Estimates, from a fitted model

Columns: ML-estimated atomic volume [Å^3]; ML-estimated polycrystalline bulk modulus [GPa]
B1 Cs1 K2 O3: 18.43 36.9
SiNi2Se0.04S3.96: 16.65 84
CsSnPHO4F: 16.40 23.1
NdV2ClO9: 14.72 54
Mn7P4Br2O16: 13.07 92
Ag1 F6 Sc1 Sr1: 13.73 67
Na8TiP4: 23.5 29.5
Bi12 Ce1 Pt4: 27.5 77
TmFe2BrO4: 14.20 98
Cd0.45Ba0.05In2.25Ag0.25Te4: 34.5 27.7
Al3 Ge4 W3 Yb5 (Pmmn): 19.47 107
TaSBrO3: 18.29 33.3
Bi2 F3 S2: 18.82 41.5
Rb5La19O31: 17.79 85
Al3 La1 Pd1: 20.0 87
Br3 Cu1 K1 O6 (R3): 17.00 24.1